Approximate values from a learned model for materials that may not exist (not simulated directly)

ML-r2SCAN+rVV10 run on Ta₃SbSe₃ [P6₃/m] finished: dielectric loss factor ε″ at 633 nm wavelength = 12.2